Estimates from a network trained on simulations for known or invented materials (not calculations).

With ML-r2SCAN, we obtain for Mg3Nb39B2Rh13 (#12) a Debye temp. of 391 K.
Calculations on V2IrOsPd5 (Fd-3m) with ML-r2SCAN yield a Debye temp. of 381 K.
Calculations on BaYMn3RuO7 (P21/m) with ML-r²SCAN+U yield a Debye temp. of 419 K.
With ML-r²SCAN+rVV10, we obtain for N7H12Li2O11S (P-1) a Debye temp. of 425 K.